rhombohedral Bi2 Se4 Sr1 (R-3m); ML-DFT (r2SCAN) (remark: without LO-TO splitting); top zone-centre optical mode 189 1/cm
tetragonal Pd1 Pt1 Sb2 (I-42m); ML-DFT (r2SCAN) (remark: without LO-TO splitting); top zone-centre optical mode 182 1/cm
triclinic Ba2 O5 Sr1 Ti1 (P-1); ML-r2SCAN+U (remark: without LO-TO splitting); top zone-centre optical mode 773 1/cm
monoclinic Au4 Gd4 Rb2 Se9 (C2/m); ML-DFT (r2SCAN) (remark: without LO-TO splitting); top zone-centre optical mode 211 1/cm
Sr2Lu4In2TeS10 (P-1); ML-r2SCAN+rVV10 (remark: without LO-TO splitting); top zone-centre optical mode 338 1/cm
rhombohedral Bi1 Po2 Tl1 (R-3m); ML-r2SCAN+rVV10 (remark: without LO-TO splitting); top zone-centre optical mode 109 1/cm
Cu(H2PO2)2 (Pbca); ML-r2SCAN+U (remark: without LO-TO splitting); top zone-centre optical mode 2657 1/cm
BiNiNbO5 (P-1); ML-r2SCAN+U (remark: without LO-TO splitting); top zone-centre optical mode 845 1/cm
cubic C1 Ca6 O8 (Fm-3m); ML-hybrid DFT (HSE06) (remark: without LO-TO splitting); top zone-centre optical mode 916 1/cm
tetragonal Bi1 Co2 Ga1 Ti2 (I-42d); ML-DFT (r2SCAN) (remark: without LO-TO splitting); top zone-centre optical mode 295 1/cm
Ca4Ti2V6SiO25 (Pm); ML-DFT (r2SCAN) (remark: without LO-TO splitting); top zone-centre optical mode 1046 1/cm
monoclinic Ba1 H1 Lu1 O2 (Cc); ML-DFT (r2SCAN) (remark: without LO-TO splitting); top zone-centre optical mode 1152 1/cm
monoclinic Ge3 O8 Sr2 (C2/m); ML-hybrid DFT (HSE06) (remark: without LO-TO splitting); top zone-centre optical mode 741 1/cm
monoclinic Nb2 O8 Sm1 Tb1 (C2/m); ML-DFT (r2SCAN) (remark: without LO-TO splitting); top zone-centre optical mode 834 1/cm
cubic Hf1 N8 Sr1 Y6 (Fm-3m); ML-DFT (r2SCAN) (remark: without LO-TO splitting); top zone-centre optical mode 571 1/cm
Ba4BeSe5 (I-4); ML-r2SCAN+rVV10 (remark: without LO-TO splitting); top zone-centre optical mode 429 1/cm
trigonal Al1 Bi1 Te3 Y1 (P-3m1); ML-DFT (r2SCAN) (remark: without LO-TO splitting); top zone-centre optical mode 363 1/cm
monoclinic Li1 O4 Si1 Y1 (P21/c); ML-r2SCANh (remark: without LO-TO splitting); top zone-centre optical mode 1021 1/cm
cubic Be1 Cd3 Se4 (P-43m); ML-DFT (r2SCAN) (remark: without LO-TO splitting); top zone-centre optical mode 418 1/cm
LiBiMgF6 (P-31c); ML-PBEsol+U (remark: without LO-TO splitting); top zone-centre optical mode 522 1/cm
PrP2 (P21/c); ML-DFT (r2SCAN) (remark: without LO-TO splitting); top zone-centre optical mode 427 1/cm
orthorhombic Al1 Li1 O6 Te1 Zn1 (Pna21); ML-r2SCAN+U (remark: without LO-TO splitting); top zone-centre optical mode 850 1/cm
W3SnO8 (I-42m); ML-DFT (r2SCAN) (remark: without LO-TO splitting); top zone-centre optical mode 839 1/cm
monoclinic H1 O5 Ti1 V1 (Cc); ML-r2SCAN+U (remark: without LO-TO splitting); top zone-centre optical mode 3412 1/cm